Machine-learning estimates, not calculations

ML-estimated r2SCAN+rVV10 run on I4/mmm TiAl3(001) on P-3m1 Sc2C(0001) finished: work of separation per unit area = 3.1 J/m2
ML-estimated r2SCAN+rVV10 run on rhombohedral GeTe (11-20) with a cubic LaMg2 (100) overlayer (remark: this method failed a lab check: work of separation) finished: work of separation per unit area = 2.21 J/m2
ML-estimated r2SCAN+rVV10 run on orthorhombic RbO (001) with a cubic YbPd (111) overlayer (remark: this method failed a lab check: work of separation) finished: work of separation per unit area = 0.4 J/m2
ML-estimated r2SCAN+rVV10 run on orthorhombic Sr2Nb2O7 (010) with a rhombohedral La2GeI2 (0001) overlayer finished: work of separation per unit area = 0.26 J/m2
ML-estimated r2SCAN+rVV10 run on Pnma GeSe(100) on P63/mmc BaAgP(0001) finished: work of separation per unit area = 0.68 J/m2
ML-estimated r2SCAN+rVV10 run on Fm-3m Pt(111) on P63/mmc Mg(0001) finished: work of separation per unit area = 3.74 J/m2
ML-estimated r2SCAN+rVV10 run on cubic Cu2O (111) with an orthorhombic Nb2C (100) overlayer (remark: this method failed a lab check: work of separation) finished: work of separation per unit area = 2.74 J/m2
ML-estimated r2SCAN+rVV10 run on rhombohedral LaAlO3 (01-12) with a tetragonal Cu2CdSnS4 (001) overlayer finished: work of separation per unit area = 1.22 J/m2